Estimated by a model fitted to DFT

| formula | symmetry | system | functional | remark | result |
|---|---|---|---|---|---|
| GaInO4Zn | No. 10 | Ca_Zn–Be_In center, chemically ordered alloy | ML-DFT-HSE06 | shallow levels aren't counted | trap level E_t − E_v (+/0) 0.57 eV |
| monoclinic HfO2 | P21/c | Zr on Hf's site next to interstitial Hf | estimated DFT-HSE06 | shallow levels aren't counted | acceptor ionization energy (0/-) 5.16 eV |